Properties predicted by machine learning for real and hypothetical materials (not simulated directly).

Compound, Symmetry, Method, Result
Ba2ZrMoO6, "I4/mmm, no. 139", ML-HSE06 hybrid DFT, ion-clamped dielectric constant 5.03
Cs2PdCl6, "Fm-3m, no. 225", ML-HSE06 hybrid DFT, ion-clamped dielectric constant 3.34
Ba3Gd(TlO3)3, "R-3, no. 148", ML-HSE06 hybrid DFT, ion-clamped dielectric constant 4.67
Lu6Zr4O17, P2/c, ML-r2SCAN meta-GGA, high-frequency dielectric constant ε_∞ (r2SCAN) 4.22
SnSb2O7, "Pa-3, no. 205", ML-r2SCAN meta-GGA, ion-clamped dielectric constant 3.87
GdHfTaO6, P21/c, "ML-HSE06, on the structure from r2SCAN", electronic contribution to the relative permittivity at the HSE06 level 4.21
ZnWO4, "C2/m, no. 12", ML-r2SCANh, ion-clamped dielectric constant 3.69
RuS2, "Pnnm, no. 58", ML-r2SCAN meta-GGA, high-frequency dielectric constant ε_∞ (r2SCAN) 14.5